ML estimates for possibly hypothetical materials (not simulated directly):

ML-HSE06 predicts that Na3PO3Se (R3c) has an estimated band gap of 4.8 eV. ML-HSE06 gives La3Sc7In2P6N6 (P-1) an electronic permittivity of 10. ML-HSE06 predicts that CaMg2SbN (P4/mmm) has an estimated band gap of 0.3 eV. ML-r²SCAN+D3 predicts that amorphous As22Ge14Ga12S52 (remark: a learned potential made the glass) has an estimated gap without tail states of 1.9 eV. ML-r²SCAN+rVV10 predicts that amorphous Zr39Cu41H20 (2.538 g/cm3) (remark: a learned potential made the glass) has a formation energy of -0.1 eV/atom. ML-r²SCAN+rVV10 predicts that amorphous Si53W36Sr11 oxynitride with 20% N (remark: a learned potential made the glass) has a Young's modulus of 69 GPa. ML-HSE06 predicts that RbPaCu2Te3Se (P-1) has an estimated band gap of 1.2 eV. ML-r2SCAN predicts that a VNiRh4Se6O4(001) slab (P-421c) has a surface energy of 0.5 J/m². ML-r2SCAN predicts that the (011) surface of BaScSb2 (P21/c) has a surface energy of 0.5 J/m². an ML model of the study of a defect (r²SCAN, against HSE06's band edges) predicts that Sc on Ta's site in La3TaO7 (Cmcm) (remark: further charges may be stable) has a defect's formation energy in mid-gap, under the growth that favours it of -0.9 eV. ML-r2SCAN predicts that Co42Fe31Hf19C8 glass (remark: a learned potential made the glass) has a density of 10.1 g/cm³. ML-r²SCAN+rVV10 with HSE06 band edges predicts that Fm-3m Cs2PtCl6(111) on Fm-3m ThO2(111) has a valence offset (film less substrate) of -0.9 eV.